Estimates, from a fitted model

Table. ML-estimated band gap [eV].
CuGa3K2S1.8Se4.2 = 1.9
K₆Nd₄Dy₃Ag₉Te₁₈ = 1.2
GdBi(SbO4)2 = 3.3
Ca6Er2P8Cd3 = 1.5
TbTmSe3 = 1.5
Rb₂AlZnF₇ (rubidium aluminum zinc fluoride) = 8.8
Sn0.85Si0.15Ge2S6 = 3.0
Cs₂SrMnV₂O₈ = 2.2
CsPbBr₂.₃₅Cl₀.₆₅ = 2.5
Ni₀.₀₆Mg₀.₉₄O (nickel magnesium oxide) = 5.6
Sr₁.₆Ba₀.₄PbO₄ (strontium barium lead oxide) = 1.9
Eu₃Cu₆Ni₃O₁₄ (europium copper nickel oxide) = 1.6
AuS₀.₉₅O₀.₀₅ = 1.1
orthorhombic Cs₂Hg₃S₈Sn₂ (Aea2) = 2.6
Sr6S5Se0.94Te0.06 = 4.0
CdTe₀.₈₅O₀.₁₅ = 1.1
Sr₃S₃BrO₈ = 5.2
monoclinic PH₄NCl₆ (C2/c) = 4.6
Sr₅AlInTe₈ (strontium aluminum indium telluride) = 1.7
cobalt(III) selenide = 0.32
Ca₂Ti₄Fe₂O₁₃ (calcium titanium iron oxide) = 2.0
BaNd₂WO₇ (barium neodymium tungsten oxide) = 3.7
potassium hexabromopalladate(IV) = 1.6
Ca₃P₂S₆ = 3.1
LaDy₃H₄Ru₂S₁₂ = 1.4
Pr₀.₃Nd₀.₇ScO₃ (praseodymium neodymium scandium oxide) = 5.4
KDySe4 = 1.7
SrCuBiS₃ (strontium copper bismuth sulfide) = 1.3
monoclinic Ba₃In₂P₃.₆As₀.₄O₁₆ (P2₁/c) = 3.9
ZnHfN2 = 2.7
ZnOCl = 4.3
BaRb₂Nb₂Te₇ (barium rubidium niobium telluride) = 0.74